Estimates, from a fitted model

Assume the ML-estimated highest Raman-active frequency of RbLiF3 is 430 cm⁻¹.
entry: OsPt | ML-estimated highest Raman-active frequency | 178 cm⁻¹